Estimates for ideal, clean interfaces

* R-3c Ni3C(10-14) on R-3m CaCN2(01-12): ML-r2SCAN+rVV10 (remark: this method failed a lab check: work of separation) work of separation per unit area 1.29 J m-2